- Ca2Au4ZnIn (P4/mmm, tetragonal): ML-r²SCAN plasma frequency 6.51 eV
- ruthenium(0001)/sodium oxide (111) interface: ML-r2SCAN+rVV10 with HSE06 band edges electron barrier 2.55 eV
- junction between Ga0.6875Al0.3125P and GaP0.75As0.25 on a (001) Al0.5625Ga0.4375P substrate: ML-HSE06 with spin–orbit coupling (remark: this method failed a lab check) hole barrier from the first layer into the second -0.39 eV
- Sr2Bi2O7 (Imma), Li on Sr's site: ML-r2SCAN with HSE06 band edges (remark: further charges may be stable) transition level above valence band (+1/0) 0.73 eV
- CrTh2N3 (101) (Immm, orthorhombic): ML-r²SCAN work function 2.67 eV
- CoW3Se8 (P2/m, monoclinic): ML-r2SCAN+rVV10 formation energy -0.49 eV/atom
- glassy (SiO2)0.43(ZrO2)0.33(BaO)0.24: ML-r2SCAN with HSE06's shift (remark: a learned potential made the glass; this method failed a lab check) estimated Tauc gap 5.66 eV
- Na3LiIn6Sn4Sb2 (Imm2): ML-HSE estimated band gap 0.31 eV
- CuRh2Si2 (C2/c, monoclinic): ML-r²SCAN plasma frequency 3.60 eV
- CaB2C4 (Amm2, orthorhombic): ML-r2SCAN+rVV10 hole mass 0.38 m_e
- Ag2CuSnSe4 (I-42m), (213) surface: ML-r2SCAN+rVV10 surface energy 0.52 J/m2
- ScGa2AsS6 (Amm2, orthorhombic), native As interstitial: ML-r2SCAN+rVV10 with HSE06 band edges (remark: further charges may be stable) transition level above valence band (0/-1) 1.65 eV
- La3Mg2Sb3O14 (I4mm, tetragonal): ML-HSE electronic permittivity 3.73
- Fm-3m YSb(100) on F-43m ZnSe(100): ML-r2SCAN+rVV10 with HSE06 band edges (remark: this method failed a lab check) electron barrier 1.21 eV
- Pd27Mn4ZnO32 (Cmmm, orthorhombic): ML-r2SCAN+U estimated band gap 0.11 eV
- BaCaHf7Cr2O19 (P-1): ML-r2SCAN+U shear modulus 88 GPa
- Zr2Bi2N (R-3m), (0001) surface: ML-RPBE adsorption energy of S by RPBE 0.78 eV
- Ca3Zn3Si (Cmmm): ML-r²SCAN estimated band gap 0.00 eV
- phosphorene monolayer supported on cobalt(0001): ML-r2SCAN+rVV10 with HSE06 band edges (remark: this method failed a lab check) electron barrier 0.57 eV
- Ce4Ni3Pt (P-6m2, hexagonal): ML-r²SCAN formation energy -0.46 eV/atom
- V (Im-3m), dilute Ru solute: ML-r²SCAN heat of solution from its element -1.29 eV
- ordered La3AsSe0.5S1.5 (C2/m, monoclinic): ML-r²SCAN estimated band gap 0.00 eV
- glassy As31Se64S5 (at.%): ML-r2SCAN+D3 (remark: a learned potential made the glass) formation energy 0.00 eV/atom
- RbTlBaBr4 (P-1): ML-r2SCAN+U+rVV10 formation energy -1.85 eV/atom